Estimated by a model fitted to DFT

Formula	Functional	Ideal work of separation (W_sep) [J m⁻²]
YCuS₂(100) (Pnma) on top of Ca₂AsI(101̄4) (R3̄m)	surrogate r2SCAN+rVV10	0.5
IrO₂(110) (P4₂/mnm) on top of TaNi₂(112) (I4/mmm)	surrogate r2SCAN+rVV10	4.9